* FeGeOS [Fdd2]: ML-PBEsol+U electronic part of the relative permittivity (εel) 8.6
* TlCeAuSe3 [Cmcm]: ML-hybrid DFT (HSE06) estimated Eg 1.31 eV
* BSr5 [Cmc2_1]: ML-HSE06+D3 estimated Eg 0.00 eV
* Y3TlO6 [Cmc2_1]: ML-DFT (r2SCAN) effective mass of holes 2.73 mₑ
* Cu3Al(001) deposited on Mg2GeO4(110): ML-r2SCAN+rVV10 with HSE06 band edges (remark: this method failed a lab check) φBn 1.56 eV
* AlN(11-20)/LiTaO3(11-20) stack: ML-r2SCAN+rVV10 with HSE06 band edges hole barrier from the film into the substrate 1.33 eV
* MgSnPt2Se4 [Cmmm]: ML-DFT (r2SCAN) plasma frequency ωp 2.26 eV
* Ca5Hf3Ge8Sb6N12 [C2]: ML-DFT (r2SCAN) effective mass of holes 0.44 mₑ
* AgGaS2 [Pna2_1], phosphorus-on-sulfur substitution, at the allowed chemical potentials that minimize its formation energy: ML-r2SCAN with HSE06 band edges (remark: further charges may be stable) formation energy ΔEf with the Fermi level at the center of the bandgap 0.95 eV
* TiCrRhZn [F-43m]: ML-DFT-PBEsol E_f -0.29 eV per atom
* Y3PO3 [C2/m], (010) slab: ML-DFT (r2SCAN) surface energy per unit area 1.18 J/m²
* MgInSn4 [C2/m]: ML-DFT (r2SCAN) incompressibility 44.6 GPa
* amorphous Ti78Mg22 oxide: ML-r2SCAN+rVV10 (remark: a learned potential made the glass) density (d) 3.80 g cm⁻³
* Ge/AlSb0.25As0.75 on GaP0.9375Sb0.0625(110): ML-HSE06 + spin-orbit coupling (remark: this method failed a lab check) electron barrier from the first layer into the second layer -0.37 eV
* As53Te47 glass: ML-r2SCAN+D3 (remark: a learned potential made the glass) estimated bandgap without tail states 1.02 eV
* BaIn2O4 [P2_1/c], antisite indium on the barium sublattice: ML-DD-RSH-CAM (remark: further charges may be stable) transition level ε(+1/0) measured from the VBM 3.70 eV